According to ML-r2SCAN, HfThZr2NbN6 (Cmc21, #36) has an ωp of 2.52 eV.
At the ML-r2SCAN level, Mo2SbN2 (Fmm2, #42) shows an ωp of 3.74 eV.